Output of a DFT surrogate for known or invented materials (not calculations).

formula, symmetry, system, method, remark, result
Si2O3F2, P6mm, F vacancy, ML-r2SCAN with HSE06 band edges, further charges may be stable, (0/-) level relative to the valence band maximum 5.7 eV
Ru, P63/mmc, Si in dilute solid solution, ML-r2SCAN meta-GGA, -, E_sol relative to the pure solute element -0.5 eV
GeS2, Ibam, "(110) facet, from the bulk band edges", ML-r2SCAN+rVV10, -, ionization potential (IP) 6.5 eV
film of largely disordered MgRu on a-Al2O3, -, -, ML-r2SCAN meta-GGA, a learned potential made the glass, unrelaxed work of adhesion 3.3 J m-2
1L MoSSe (S side down)/Sb(01-12) interface, -, -, ML-r2SCAN+rVV10 with HSE06 band edges, this method failed a lab check, ΦBn 0.2 eV
NaTaWO6, R3, -, ML-r2SCAN meta-GGA, without LO-TO splitting, highest phonon wavenumber at q = 0 (without LO–TO splitting) 988 cm^-1
YbTa7O19, P-6c2, -, ML-r2SCAN meta-GGA, -, average linear thermal expansivity at T = 300 K 4 ×10⁻⁶ K⁻¹
Li2SrAlTa8S16, P-4m2, -, ML-r2SCAN meta-GGA, -, estimated bandgap 0.0 eV
BaAg6Sn2, P63/mmc, -, ML-r2SCAN+rVV10, -, bulk modulus B 68 GPa
cubic PdCu3(111) grown on rhombohedral LaAlO3(01-12), -, -, ML-r2SCAN+rVV10, this method failed a lab check, separation work 1.2 J m-2
Ba3Sr2V5Bi5O25, Cm, -, ML-HSE06 hybrid DFT, -, estimated bandgap 4.2 eV
Si3O6Br, C2/m, -, ML-r2SCAN meta-GGA, -, estimated bandgap 1.8 eV
Ta2GaSb3, P-4m2, -, ML-r2SCAN meta-GGA, -, average linear thermal expansivity at T = 300 K 9 ×10⁻⁶ K⁻¹
K4HgP3, P-1, -, ML-r2SCAN+rVV10, without LO-TO splitting, highest phonon wavenumber at q = 0 (without LO–TO splitting) 456 cm^-1
InAs1−xPx (x = 0.625)/In0.75Al0.1875Ga0.0625P heterostructure (substrate: InP(001)), -, -, ML-HSE06 + SOC, this method failed a lab check, valence band offset ΔEv (positive if lower in In0.75Al0.1875Ga0.0625P) 0.3 eV
Ca3Zn2La3, Cmcm, (130) facet, ML-r2SCAN meta-GGA, -, work function φ 2.8 eV